These calculated values have been blurred a little, so none is exact.

Turning to the Sn-on-Si defect in atomic layer 3 (site 1, next to 4 Si atoms) of the Si/amorphous Mo0.33Si0.67 junction, sample 3, the approximate r2SCAN (VASP, relaxed, k points: 4, spin orbit: False) energy of segregation from the bulk amounts to about 0.2 eV.
Density functional theory with approximate hybrid DFT (HSE06) puts the (3+/5+) defect level below the bottom of the conduction band for N on O's site next to Zr on In's site in bixbyite In2O3 (Ia-3) (remark: N_O–Zr_In(+5) may not be converged; N_O–Zr_In(+3) has rearranged away from the named sites) at about 1.79 eV.
For Sr on an AlGaAs2(001) substrate (remark: this method failed a lab check: a barrier's change between two contacts on one III–V crystal; this method failed a lab check: a barrier's change between two nitrides or other such compounds on Si or Ge), we find the approximate r2SCAN with HSE06 band edges n-type Schottky barrier to be about 0.35 eV.
The approximate hybrid DFT (HSE06) prediction for the Eb (Fermi energy at the valence band edge, positive if bound) of the nitrogen-phosphorus pair (N(C)–P(Si)) in 4H-SiC (#186) is -1.23 eV.
Using approximate hybrid DFT (HSE06), we find that the Eb (N(i)^+ + N(i)^+ ⇌ (N(i)-N(i))^2+, positive if bound) for the nitrogen-nitrogen pair (N(i)–N(i)) in monoclinic HfO2 (remark: N_i can rearrange into a lower defect) is about 1.79 eV.
At the approximate hybrid DFT (HSE06) level, the band offset CBM(Ge) − CBM(Si) for the Ge/Si(110) interface is about 0.03 eV.
The p-type Schottky barrier that approximate r2SCAN+rVV10 with HSE06 band edges assigns to cubic GaN(110) with a Pt(110) overlayer (remark: this method failed a lab check: a barrier's change between two metals on one substrate) is about 2.17 eV.
The approximate r2SCAN (VASP, relaxed) number for the energy of segregation from the bulk of S for Ge in plane 2 (site 5, with 4 Si as neighbours) at a contact of amorphous Ti0.50(Si,Ge)0.50 on Si0.5Ge0.5, wide sample 1 is -1.8 eV.
The short answer is that the approximate PBE0 (4+/6+) defect level above the top of the valence band for the nitrogen-hydrogen pair (N(O)–H(i)) in o-HfO2 (#29) (remark: the host may rearrange around N_O–H_i(+6); N_O–H_i(+6) may not be converged) is 1.13 eV.
For the vacancy-hydrogen pair (V(O)–H(i)) in ZrSiO4 (#141), the Eb (neutral defects, positive if bound) expected from approximate hybrid DFT (HSE06) is about 2.40 eV.
This section concerns Se on Si's site next to Te on Si's site in diamond cubic Si (Fd-3m), whose Eb (Se(Si)^+ + Te(Si)^+ ⇌ (Se(Si)-Te(Si))^2+, positive if bound) in approximate hybrid DFT (HSE06) is about 1.9 eV.
Approximate r2SCAN+rVV10 with HSE06 band edges predicts the band offset CBM(BaTiO3) − CBM(LiOH) for a film of orthorhombic BaTiO3(100) on LiOH(001) to be about -1.20 eV.
Note on the beryllium-sulfur pair (Be(Ga)–S(O)) in β-Ga2O3: Eb (Be(Ga)^- + S(O)^0 ⇌ (Be(Ga)-S(O))^-, positive if bound) with approximate PBE0 is 0.80 eV.
Approximate hybrid DFT (HSE06) puts the E(impurity in Si0.5Ge0.5) − E(impurity in Si) for a substitutional Se impurity (Ge or Si site) at the Si0.5Ge0.5-on-Si(001) interface (sheet concentration of 1.69×10¹⁴ atoms/cm²) (remark: the alloy is an ordered stand-in) at about 0.03 eV.
Next is VZn3 on 3C-SiC(001) (remark: this method failed its lab check), where approximate r2SCAN with HSE06 band edges puts the p-type Schottky barrier at about 2.22 eV.
This section concerns La on Ca's site next to Na on Ca's site in CaF2 (Fm-3m), whose Eb (La(Ca)^0 + Na(Ca)^- ⇌ (La(Ca)-Na(Ca))^-, positive if bound) in approximate PBE0 is 0.05 eV.
We report the approximate hybrid DFT (HSE06) Eb (Fermi energy at mid-gap, positive if bound) for the aluminum-nitrogen pair (Al(Zn)–N(Se)) in ZnSe as 1.01 eV.
For chlorine hopping between interstitial positions in MgO (q = +1), the migration barrier for 3D diffusion expected from approximate DFT (r2SCAN) is about 1.8 eV.
